These calculated values have been blurred a little, so none is exact

monoclinic HfO2 [P21/c], Ba on Hf's site next to Sn on Hf's site / approximate HSE06 (remark: the host may rearrange around Ba_Hf–Sn_Hf(+1); a lower state of Ba_Hf–Sn_Hf(+1) may be missing; the host may rearrange around Ba_Hf–Sn_Hf(0)) / (+1/0) CTL above the VBM 1.07 eV
monoclinic zirconia [P21/c], C-Si pair (C_O–Si_Zr) / approximate HSE06 / (+2/-2) CTL above the VBM 3.67 eV
bixbyite scandium oxide, Mg-N pair (Mg_Sc–N_O) / approximate HSE06 (remark: Mg_Sc–N_O(+4) can rearrange into a lower defect; the host may rearrange around Mg_Sc–N_O(+4)) / binding energy ((Mg_Sc–N_O)^+4 from Mg_Sc^0 + N_O^+4, isolated defects minus complex) 1.54 eV
GaP [F-43m], Be migration by the interstitial mechanism, zinc-blende, charge +2 / approximate r²SCAN / Em (3D) 0.96 eV